According to ML-r2SCAN meta-GGA, La3AlV5Se3S10 (space group C2/m) has an estimated band gap of 0.1 eV. According to ML-r²SCAN+rVV10 with HSE06 band edges, interstitial As in Na2CuAs (space group Cmcm) (remark: further charges may be stable) has a transition level above valence band (0/-1) of 0.7 eV. According to ML-r2SCAN meta-GGA, ZnOxNy glass (N/(N+O) = 0.44) (remark: a learned potential made the glass) has a static dielectric constant of 14. According to ML-r2SCAN meta-GGA, amorphous Ta50Nb22Zr18Hf10 oxide (remark: a learned potential made the glass) has a static dielectric constant of 20. According to ML-GW (G0W0 from r²SCAN), C22H14 (space group #29) has an estimated band gap of 4.3 eV. At the ML-r²SCAN+rVV10 level, the VS2/single-layer PbI2 contact shows a unrelaxed work of separation of 0.2 J/m². At the ML-r2SCAN meta-GGA level, Pd18CuIn3Zn12Sc9 (space group #123) shows an energy of formation of -0.7 eV per atom. At the ML-r²SCAN+rVV10 with HSE06 band edges level, monolayer HfS2 on NbN(100) (remark: this method failed a lab check) shows an electron barrier of 0.3 eV.